Estimated by a model fitted to DFT

## SnO (P4/nmm), vanadium migration by the interstitial mechanism, tetragonal, charge +3
ML-r²SCAN results
migration barrier: 1.03 eV

## Sc2O3, Ag_Sc bound to a nearest-neighbour Sc vacancy with charge -5, bixbyite
surrogate HSE06 results
migration barrier: 2.24 eV

## HfO2 (Pca21), complex of substitutional Lu on the Hf sublattice and Si at an O site
estimated HSE06 results
stabilization energy of the pair in Lu_Hf(-1) + Si_O(-1) → Lu_Hf–Si_O(-2): -0.09 eV

## θ-Al2O3, Te_O bound to a nearest-neighbour O vacancy in charge state 0
estimated r2SCAN results
hopping barrier for long-range diffusion: 4.35 eV

## 3C-SiC, B_Si-Ga_C complex
ML-predicted HSE06 results
remark: shallow levels aren't counted
distance of the 0/-1 level below the conduction band: 0.84 eV

## 2H-WSe2 (P63/mmc), Ge on W's site next to interstitial Se
ML-HSE06 results
energy gain upon Ge_W(0) + Se_i(0) → Ge_W–Se_i(0): 0.13 eV

## β-Ga2O3, nearest-neighbour configuration of one Cr atom in an interstitial position and Na at a site normally held by Ga
ML-estimated HSE06 results
binding energy (positive if they attract) (Fermi level at mid-gap): 2.4 eV

## orthorhombic Si2N2O, N-site As with an adjacent N vacancy carrying total charge +3
ML-predicted HSE06 results
rate-limiting migration barrier: 3.73 eV

## GaP (F-43m), interstitial Si diffusion, zinc-blende, charge 0
ML-estimated HSE06 results
migration energy: 0.82 eV

## wurtzite ZnO (P63mc), Ti on the Zn site beside a Si_Zn substitution
ML-HSE06 results
fixed-charge binding energy for Si_Zn(+2) + Ti_Zn(+1) + e⁻ → Si_Zn–Ti_Zn(+2): -0.46 eV

## 2H-MoS2 (P63/mmc), nearest-neighbour pair of B at a site normally held by Mo and the P-on-S substitution
ML-predicted HSE06 results
binding energy of the pair in charge state -2: 0.12 eV

## wurtzite AlN (P63mc), iron at an aluminum site paired with a nitrogen atom at an interstitial site
ML-predicted HSE06 results
binding energy with pair and constituents neutral: 1.14 eV

## α-quartz SiO2, N on O's site next to Y on Si's site
surrogate HSE06 results
remark: shallow levels aren't counted
ε(0/-1) − E_V: 3.54 eV

## Cu2O (Pn-3m), substitutional Si on the Cu site immediately neighbouring a single S atom replacing O
ML-HSE06 results
stabilization energy of the pair in S_O(0) + Si_Cu(0) → S_O–Si_Cu(0): 0.01 eV

## HfZrO4 (Pc), single C interstitial next to the Na_Zr substitutional defect, an ordered alloy
ML-estimated HSE06 results
remark: shallow levels aren't counted
+3/+1 level relative to the VBM: 0.8 eV

## ZnSe, interstitial Mo atoms in the 0 charge state, zinc-blende
ML-r2SCAN results
migration barrier: 0.88 eV

## monoclinic ZrO2 (P21/c), C on the Zr sublattice in the first coordination shell of the Ga-on-Zr substitution
surrogate HSE06 results
remark: shallow levels aren't counted
transition level above valence band (-1/-3): 4.34 eV

## rock-salt MgO, complex of an interstitial Cl atom and one N atom in place of a host O atom at nearest-neighbour separation
ML-HSE06 results
remark: shallow levels aren't counted
position of the +2/+1 level above the VBM: 0.69 eV

## cubic CaF2, Cl_F-O_F pair
ML-HSE06 results
E_B (neutral): 0.71 eV

## Y2O3 (Ia-3), 0 state of mobile interstitial S, bixbyite
ML-predicted r2SCAN results
kinetic barrier to long-range diffusion: 1.29 eV

## La2O3, -4 state of the Ag_La-V_La pair, hexagonal
surrogate r2SCAN results
diffusion barrier: 1.63 eV

## C, interstitial Hf atom in the +2 charge state, diamond-cubic
ML-predicted r2SCAN results
kinetic barrier to long-range diffusion: 2.98 eV

## HfSiO4 (I41/amd), Nb atom occupying a Hf site next to Ti substituting for Hf
estimated HSE06 results
binding energy (positive if they attract) (Nb_Hf(0) + Ti_Hf(-1) → Nb_Hf–Ti_Hf(-1)): 0.15 eV

## Y3Al5O12 (Ia-3d), interstitial W [+2], garnet
ML-r2SCAN results
energy barrier for diffusion (excluding formation): 1.37 eV

## zinc-blende ZnS, interstitial Mn atom immediately neighbouring a single Cl atom replacing S
surrogate HSE06 results
charge-conserving binding energy for Cl_S(+1) + Mn_i(0) → Cl_S–Mn_i(+1): 0.23 eV

## Si (Fd-3m), Li_Si bound to a nearest-neighbour Si vacancy in the +1 charge state, diamond-cubic
estimated r2SCAN results
diffusion barrier: 1.42 eV

## β-Si3N4, As_N-Li_i pair
ML-predicted HSE06 results
remark: shallow levels aren't counted
+2/+1 level relative to the VBM: 0.46 eV

## Ir, F interstitial, fcc
ML-estimated r2SCAN results
migration enthalpy: 1.65 eV

## rutile SnO2, interstitial Co directly beside Nb on the Sn sublattice
ML-predicted HSE06 results
remark: shallow levels aren't counted
+3/+2 ionization level above the VBM: 1.65 eV

## zinc-blende InP, 1NN complex of Mn on the In sublattice with Y at a site normally held by In
ML-HSE06 results
remark: shallow levels aren't counted
transition level above valence band (0/-1): 0.54 eV

## rhombohedral LiTaO3, Te atom at an interstitial site in charge state +6
ML-estimated HSE06 results
migration barrier: 4.07 eV

## cubic BAs (F-43m), Ga_B-S_As complex
ML-predicted HSE06 results
energy lowering upon pairing, Ga_B(0) + S_As(+1) → Ga_B–S_As(+1): 0.39 eV